Throughout this document, values are a machine-learned model's estimates of what the named functional would produce, not calculations or measurements. Some random noise has been added.

Q: What is the surrogate HSE06 neutral-pair binding energy for the nearest-neighbour pair of the W interstitial and one Li atom in an interstitial position in bulk hexagonal BN? A: 1.8 eV.
For reference, the surrogate HSE06 binding energy (cost of moving the two defects far apart, all species neutral) for the C-on-O substitution paired with Br on the O sublattice at nearest-neighbour distance in Al2O3 (C2/m) is about 2.9 eV.
The surrogate HSE06 pair binding strength (energy by which the neutral pair lies below its separate neutral constituents) for the first-neighbour pair formed by a single B interstitial and a single Pd atom replacing Si in β-Si3N4 is about 9.0 eV.
In the case of H at an interstitial site paired with one Bi atom in place of a host Ga atom at nearest-neighbour distance in zinc-blende GaSb, the binding energy (neutral pair relative to its separate neutral parts, positive if bound) from surrogate HSE06 is 0.7 eV.
System: a complex of the Re_Ga substitutional defect and In occupying one Ga site at nearest-neighbour separation in GaAs (F-43m); functional: surrogate HSE06; defect-pair binding energy (all species neutral, positive for attraction): 0.5 eV.
Applied to the 1NN complex of Al at an interstitial site with the Co interstitial in SiC (F-43m), surrogate HSE06 gives the neutral binding energy (referenced to the two isolated neutral defects, positive if pairing is favoured) as 1.7 eV.
For Ba on the Ti sublattice paired with one Pt atom in an interstitial position at nearest-neighbour distance in rutile TiO2, the pair binding strength (energy by which the neutral pair lies below its separate neutral constituents) at the surrogate HSE06 level of theory is 4.2 eV.
System: zinc-blende AlAs with the F interstitial sitting right next to an extra N atom between lattice sites; functional: surrogate HSE06; binding energy (energy released when two neutral defects form a neutral pair): 1.5 eV.
Going by surrogate HSE06, the pairwise binding energy for substitutional Se on the As site adjacent to the V_As defect in zinc-blende BAs (remark: all defects neutral) should be about 0.7 eV.
Going by surrogate HSE06, the binding energy (cost of moving the two defects far apart, all species neutral) for an interstitial F atom in the first coordination shell of an interstitial Zr atom in Sc2O3 should be 6.12 eV.
